Ti$_{8}$C$_{5}$(0001) [R$\bar{3}$m] on top of BeO(11$\bar{2}$0) [P6$_{3}$mc] by ML-r2SCAN+rVV10 (remark: this method failed a lab check) → work of separation W$_{sep}$ 1.81 J m⁻²
bilayer BiI2 by ML-r2SCAN+rVV10 (remark: this method failed a lab check) → ideal work of separation 0.194 J m⁻²
PtGe2 on InP(001) by ML-r2SCAN meta-GGA → interface energy per unit area 0.67 J m⁻²
Sr$_{5}$Si$_{2}$P$_{6}$ (103) (space group P4$_{3}$2$_{1}$2), from the bulk band edges by ML-r2SCAN meta-GGA → ionization energy 3.21 eV
Ca$_{2}$IrTiN (space group P4/mmm) by ML-r2SCAN meta-GGA → bulk modulus K 99 GPa
Gd$_{9}$Lu$_{4}$Bi$_{3}$O$_{26}$ (space group Cmcm) by ML-HSE06, on the structure from r2SCAN → ion-clamped dielectric constant 4.40
Pm-3m TiTc(100) on Cmcm CaSO4(010) by ML-r2SCAN+rVV10 with HSE06 band edges (remark: this method failed a lab check) → Φ$_{Bn}$ 2.57 eV
Sc2Zn4Si2Sn3 (space group P-62m) by ML-r2SCAN meta-GGA → shear modulus of elasticity 29.2 GPa
TlFeSnSe$_{3}$ (space group P$\bar{1}$) by ML-HSE06 hybrid DFT → predicted VBM–CBM gap 1.28 eV
Ti$_{3}$Pt$_{2}$In (space group P312) by ML-r2SCAN meta-GGA → plasma energy ħω_p 1.99 eV
K3Dy2Ge3Sb3O18 (space group C2/c), K vacancy by ML-r2SCAN with HSE06 band edges (remark: further charges may be stable; 4f levels left out) → (-/0) charge transition level above the VBM 1.36 eV
Ag$_{16}$Sb$_{15}$CrTe$_{24}$Se$_{8}$ (space group P1) by ML-r2SCAN+rVV10 → predicted VBM–CBM gap 0.11 eV
Sr$_{2}$ScIrO$_{6}$ (space group P2$_{1}$/c) by ML-r2SCAN meta-GGA → bulk modulus K 169 GPa
MgHg$_{3}$Se$_{4}$ (space group P$\bar{4}$3m), Na interstitial by an ML model of the study of a defect (r2SCAN+rVV10, against HSE06's band edges) (remark: further charges may be stable) → E$_{f}$(defect) at E$_{F}$ = (E$_{V}$ + E$_{C}$)/2 for the most favorable chemical potentials -0.05 eV
junction between In$_{x}$Ga$_{1-x}$As (x = 0.6875) and In$_{0.3125}$Al$_{0.6875}$As$_{0.875}$Sb$_{0.125}$ on GaAs$_{0.5625}$Sb$_{0.4375}$(001) by ML-HSE06 with spin–orbit coupling (remark: this method failed a lab check) → E$_{v}$(In$_{0.6875}$Ga$_{0.3125}$As) - E$_{v}$(In$_{0.3125}$Al$_{0.6875}$As$_{0.875}$Sb$_{0.125}$) 0.22 eV
GaAlP$_{2}$ (space group P$\bar{4}$m2), Eu replacing Ga by ML-r2SCAN with HSE06 band edges (remark: further charges may be stable) → (-/0) charge transition level above the VBM 1.19 eV
Sn4OS3 (space group Pmn21), S migration by the interstitial mechanism, charge: 2, path: the easiest by ML-r2SCAN on a learned potential's paths → migration barrier 0.57 eV
P63/mmc PdTe(10-10) on Cmcm SnSe(010) by ML-r2SCAN+rVV10 (remark: this method failed a lab check) → work of separation W$_{sep}$ 0.45 J m⁻²
TaOF$_{2}$Cl (space group C2/m) by ML-r2SCAN+rVV10 → electron effective mass 2.9 m_0
glassy La$_{0.47}$Zr$_{0.3}$Y$_{0.23}$O$_{1.65}$ by ML-r2SCAN meta-GGA (remark: a learned potential made the glass) → ε$_{s}$ 23.7
Y$_{2}$ZnAl$_{3}$ (space group Fmmm) by ML-r2SCAN meta-GGA → predicted VBM–CBM gap 0.00 eV
Nb$_{3}$Pt(100) [Pm$\bar{3}$n] on top of FeAs$_{2}$(010) [Pnnm] by ML-r2SCAN+rVV10 (remark: this method failed a lab check) → work of separation W$_{sep}$ 3.23 J m⁻²
ML Bi$_{2}$Se$_{3}$ contacted by HfN(100) by ML-r2SCAN+rVV10 with HSE06 band edges (remark: this method failed a lab check) → Φ$_{Bn}$ -0.88 eV
Cs3Ag2AuBi2 (space group C2/m) by ML-r2SCAN meta-GGA → bulk modulus K 14.2 GPa